Estimates, from a fitted model

Key facts about Rb2AsAuSe4
• ML-estimated fundamental gap: 1.3 eV
La4Ge2.95Te0.05S6O6: ML-estimated E_g = 3.54 eV
The ML-estimated band-gap energy of Sc0.5Ga1.5O3 takes the value 4.92 electron-volts.
Per our discussion, BaLi4Mn2Si6Se17 has an ML-estimated band gap of 2.87 electron-volts.
For comparison, Cu6HfWO8 has an ML-estimated E_g of 1.6 eV.
The room-temperature ML-estimated energy gap for RbPb0.35Ge0.65Br3 is approximately 2.77 eV.
Update: Hg0.4Rb0.6F ML-estimated fundamental band gap is 2.6 eV.
Moreover, tetragonal Cu2ZnSnSe3.7S0.3 [#82] has an ML-estimated band gap E_g of 1.1 eV.
% InAs0.86Sb0.14: ML-estimated energy gap = 0.33 eV
The room-temperature ML-estimated fundamental band gap for ZrInAg8AsSe10 is approximately 0.74 eV.
Answer: the room-temperature ML-estimated forbidden gap of Cs5HgPbCl9 is 3.55 eV.
Pr3Ta0.9Mo0.1O7 is described by an ML-estimated forbidden gap of 3.45 eV.
% Ba2ZnGe2Se6O: ML-estimated band gap = 2.37 eV
entry: TlSnAsS4 | ML-estimated band gap | 1.9 eV
Table 1. Selected properties of Sr2FeNiC4O12. ML-estimated forbidden gap: 4.58 eV
CsAg3TeBr2 — ML-estimated band gap energy: 1.49 eV